# Values estimated by a neural network

[ML-r2SCAN with HSE06's shift] a-In₈Se₉₂ (remark: a learned potential made the glass; this method failed a lab check): predicted Tauc optical gap = 1.3 eV